Estimates for ideal, clean interfaces

Compound  Functional  Remark  Work of separation [J/m²]
cubic VRh3(100) on a tetragonal Ag2ZnSnS4(103) substrate  ML-estimated r2SCAN+rVV10  this method failed a lab check: work of separation  3.16
cubic NbIr3(110) on an orthorhombic AlInN2(110) [wurtzite (10-10)] substrate  ML-estimated r2SCAN+rVV10  this method failed a lab check: work of separation  3.36